monoclinic Ca$_6$LaSb$_4$Rh$_9$ [Pc]
functional: ML-r2SCAN
imaginary part of the interband dielectric function at 1.5 eV: 22.5

hexagonal CsZr$_4$N$_5$ [P6$_3$/mmc]
functional: ML-r2SCAN+rVV10
speed of longitudinal sound waves: 6.66 km/s

monoclinic Ba$_3$B$_2$S$_6$ [C2/c]
functional: ML-r2SCAN+rVV10
electron density-of-states effective mass: 2.15 m0

orthorhombic ScCrB$_4$ [Pbam]
functional: ML-r2SCAN
ρ·λ: 197 ×10⁻¹⁶ Ω m²

tetragonal BaGa$_3$C [I4mm]
functional: ML-r2SCAN
remark: probably metallic, and in good metals electrons carry most of the heat
theoretical minimum κ$_L$: 0.742 W/mK

trigonal EuMg$_2$As$_2$ [P$\bar{3}$m1], vacancy on the As sublattice (V$_{As}$), growth conditions most conducive to defect formation
functional: ML-r2SCAN with HSE06 band edges
remark: further charges may be stable
formation energy (charge +2, Fermi level at VBM): 0.69 eV

cubic HfSc$_4$TeSe$_2$O$_8$ [P2$_1$3]
functional: ML-r2SCAN
theoretical minimum κ$_L$: 1.07 W/mK

monoclinic RbEuPS$_4$ [P2$_1$/m]
functional: ML-r2SCAN+rVV10 shifted to the HSE06 gap
predicted absorption onset relative to the band gap: 0.093 eV